Values estimated by a neural network for real and hypothetical materials (not first-principles results)

| Compound | Method | Remark | Result |
|---|---|---|---|
| interface of BiY0.75Al0.25O3 with NaTaO3 on Ba0.5Pb0.5TiO3(001) | an ML model of a dielectric-dependent hybrid + spin-orbit coupling | this method failed a lab check | valence-band offset (BiAl0.25Y0.75O3 minus NaTaO3) 1.05 eV |
| interface of BaGe0.25Hf0.75O3 with KTaO3 on BaSnO3(001) | an ML model of a dielectric-dependent hybrid + spin-orbit coupling | this method failed a lab check | valence-band offset (BaHf0.75Ge0.25O3 minus KTaO3) -0.31 eV |
| interface of β-Ga1.75In0.25O3 with β-Ga1.25Al0.75O3 on β-Al0.75In0.25GaO3(001) | an ML model of a dielectric-dependent hybrid + spin-orbit coupling | this method failed a lab check | valence-band offset (β-In0.25Ga1.75O3 minus β-Al0.75Ga1.25O3) 0.04 eV |
| interface of β-Ga1.75Al0.25O3 with β-Al1.25In0.25Ga0.5O3 on β-Al1.25In0.5Ga0.25O3(010) | an ML model of a dielectric-dependent hybrid + spin-orbit coupling | this method failed a lab check | valence-band offset (β-Al0.25Ga1.75O3 minus β-Al1.25In0.25Ga0.5O3) 0.19 eV |
| interface of LaScO3 with Pb0.5Ba0.5HfO3 on CaTiO3(001) | an ML model of a dielectric-dependent hybrid + spin-orbit coupling | this method failed a lab check | valence-band offset (LaScO3 minus Ba0.5Pb0.5HfO3) -0.50 eV |
| interface of β-Al1.25In0.5Ga0.25O3 with β-Ga0.5Al1.5O3 on β-Ga2O3(001) | an ML model of a dielectric-dependent hybrid + spin-orbit coupling | this method failed a lab check | valence-band offset (β-Al1.25In0.5Ga0.25O3 minus β-Al1.5Ga0.5O3) 0.20 eV |
| interface of BaSnO3 with Pb0.5Sr0.5HfO3 on PbZrO3(001) | an ML model of a dielectric-dependent hybrid + spin-orbit coupling | this method failed a lab check | valence-band offset (BaSnO3 minus Sr0.5Pb0.5HfO3) -1.24 eV |
| interface of β-Al0.25In0.25Ga1.5O3 with β-Ga1.75In0.25O3 on β-AlIn0.5Ga0.5O3(010) | an ML model of a dielectric-dependent hybrid + spin-orbit coupling | this method failed a lab check | valence-band offset (β-Al0.25In0.25Ga1.5O3 minus β-In0.25Ga1.75O3) 0.05 eV |
| interface of Na0.5K0.5TaO3 with KTaO3 on BiAl0.25Sc0.75O3(001) | an ML model of a dielectric-dependent hybrid + spin-orbit coupling | this method failed a lab check | valence-band offset (K0.5Na0.5TaO3 minus KTaO3) 0.01 eV |
| interface of PbSnO3 with Sr0.5Ba0.5ZrO3 on Ba0.5Pb0.5Sn0.5Ti0.5O3(001) | an ML model of a dielectric-dependent hybrid + spin-orbit coupling | this method failed a lab check | valence-band offset (PbSnO3 minus Ba0.5Sr0.5ZrO3) 0.85 eV |
| interface of AgSbO3 with NaSbO3 on LaGa0.5Y0.5O3(001) | an ML model of a dielectric-dependent hybrid + spin-orbit coupling | this method failed a lab check | valence-band offset (AgSbO3 minus NaSbO3) 1.16 eV |
| interface of PbSnO3 with LaSc0.5Al0.5O3 on La0.5Y0.5ScO3(001) | an ML model of a dielectric-dependent hybrid + spin-orbit coupling | this method failed a lab check | valence-band offset (PbSnO3 minus LaAl0.5Sc0.5O3) 0.58 eV |
| interface of NaTaO3 with La0.5Y0.5Al0.75Sc0.25O3 on La0.5Bi0.5ScO3(001) | an ML model of a dielectric-dependent hybrid + spin-orbit coupling | this method failed a lab check | valence-band offset (NaTaO3 minus La0.5Y0.5Al0.75Sc0.25O3) 0.07 eV |
| interface of K0.5Ag0.5Ta0.5Nb0.5O3 with PbTi0.75Hf0.25O3 on SrTiO3(001) | an ML model of a dielectric-dependent hybrid + spin-orbit coupling | this method failed a lab check | valence-band offset (K0.5Ag0.5Ta0.5Nb0.5O3 minus PbHf0.25Ti0.75O3) -0.70 eV |
| interface of NaSbO3 with SrSnO3 on KNbO3(001) | an ML model of a dielectric-dependent hybrid + spin-orbit coupling | this method failed a lab check | valence-band offset (NaSbO3 minus SrSnO3) 0.07 eV |
| Na0.5Ag0.5NbO3/LaAl0.5In0.5O3 on SrTiO3(001) | an ML model of a dielectric-dependent hybrid + spin-orbit coupling | this method failed a lab check | valence-band offset (Na0.5Ag0.5NbO3 minus LaAl0.5In0.5O3) 0.93 eV |
| interface of Pb0.5Sr0.5HfO3 with BiIn0.25Ga0.75O3 on BaHf0.75Ge0.25O3(001) | an ML model of a dielectric-dependent hybrid + spin-orbit coupling | this method failed a lab check | valence-band offset (Sr0.5Pb0.5HfO3 minus BiGa0.75In0.25O3) -0.04 eV |
| interface of KNbO3 with BaSn0.5Hf0.5O3 on Ba0.5Pb0.5Hf0.5Ti0.5O3(001) | an ML model of a dielectric-dependent hybrid + spin-orbit coupling | this method failed a lab check | valence-band offset (KNbO3 minus BaHf0.5Sn0.5O3) 0.67 eV |
| PbHf0.25Ge0.75O3/Ba0.5Sr0.5Sn0.25Ti0.75O3 on SrTiO3(001) | an ML model of a dielectric-dependent hybrid + spin-orbit coupling | this method failed a lab check | valence-band offset (PbHf0.25Ge0.75O3 minus Ba0.5Sr0.5Sn0.25Ti0.75O3) 0.78 eV |
| interface of Ba0.5Pb0.5Zr0.5Sn0.5O3 with LaLuO3 on Ba0.5Sr0.5ZrO3(001) | an ML model of a dielectric-dependent hybrid + spin-orbit coupling | this method failed a lab check | valence-band offset (Ba0.5Pb0.5Zr0.5Sn0.5O3 minus LaLuO3) -0.24 eV |
| interface of β-Al0.25In0.5Ga1.25O3 with β-Al1.5In0.25Ga0.25O3 on β-Al0.75In0.5Ga0.75O3(−201) | an ML model of a dielectric-dependent hybrid + spin-orbit coupling | this method failed a lab check | valence-band offset (β-Al0.25In0.5Ga1.25O3 minus β-Al1.5In0.25Ga0.25O3) 0.53 eV |
| interface of Ca0.5Sr0.5HfO3 with PbTiO3 on LaInO3(001) | an ML model of a dielectric-dependent hybrid + spin-orbit coupling | this method failed a lab check | valence-band offset (Sr0.5Ca0.5HfO3 minus PbTiO3) -1.51 eV |
| interface of Ag0.5K0.5NbO3 with Pb0.5Ba0.5TiO3 on KNb0.5Sb0.5O3(001) | an ML model of a dielectric-dependent hybrid + spin-orbit coupling | this method failed a lab check | valence-band offset (K0.5Ag0.5NbO3 minus Ba0.5Pb0.5TiO3) -0.48 eV |
| interface of CaGe0.5Sn0.5O3 with K0.5Na0.5Ta0.5Nb0.5O3 on Sr0.5Pb0.5HfO3(001) | an ML model of a dielectric-dependent hybrid + spin-orbit coupling | this method failed a lab check | valence-band offset (CaSn0.5Ge0.5O3 minus K0.5Na0.5Ta0.5Nb0.5O3) -0.49 eV |
| interface of SrTi0.75Sn0.25O3 with AgTaO3 on KTaO3(001) | an ML model of a dielectric-dependent hybrid + spin-orbit coupling | this method failed a lab check | valence-band offset (SrSn0.25Ti0.75O3 minus AgTaO3) -0.51 eV |
| interface of PbSnO3 with Ba0.5Sr0.5Sn0.5Ti0.5O3 on PbSnO3(001) | an ML model of a dielectric-dependent hybrid + spin-orbit coupling | this method failed a lab check | valence-band offset (PbSnO3 minus Ba0.5Sr0.5Sn0.5Ti0.5O3) 0.81 eV |
| interface of BaTiO3 with CaGe0.5Zr0.5O3 on Sr0.5Pb0.5TiO3(001) | an ML model of a dielectric-dependent hybrid + spin-orbit coupling | this method failed a lab check | valence-band offset (BaTiO3 minus CaZr0.5Ge0.5O3) 0.83 eV |
| interface of β-Ga1.25Al0.75O3 with β-In0.5Al0.5FeO3 on β-AlIn0.5Ga0.5O3(−201) | an ML model of a dielectric-dependent hybrid + spin-orbit coupling | this method failed a lab check | valence-band offset (β-Al0.75Ga1.25O3 minus β-Al0.5In0.5FeO3) -0.45 eV |
| interface of β-AlGaO3 with β-Ga1.25Al0.75O3 on β-Al0.25Ga1.75O3(−201) | an ML model of a dielectric-dependent hybrid + spin-orbit coupling | this method failed a lab check | valence-band offset (β-AlGaO3 minus β-Al0.75Ga1.25O3) -0.07 eV |
| interface of β-Ga1.25Al0.75O3 with β-AlGaO3 on β-Al0.25In0.25Ga1.5O3(010) | an ML model of a dielectric-dependent hybrid + spin-orbit coupling | this method failed a lab check | valence-band offset (β-Al0.75Ga1.25O3 minus β-AlGaO3) 0.03 eV |
| interface of SrTi0.25Hf0.75O3 with KSb0.5Ta0.5O3 on SrHf0.75Ti0.25O3(001) | an ML model of a dielectric-dependent hybrid + spin-orbit coupling | this method failed a lab check | valence-band offset (SrHf0.75Ti0.25O3 minus KTa0.5Sb0.5O3) 0.12 eV |
| interface of β-In0.5Al1.5O3 with β-Al0.25In0.5Ga1.25O3 on β-Al0.25Ga1.75O3(−201) | an ML model of a dielectric-dependent hybrid + spin-orbit coupling | this method failed a lab check | valence-band offset (β-Al1.5In0.5O3 minus β-Al0.25In0.5Ga1.25O3) -0.43 eV |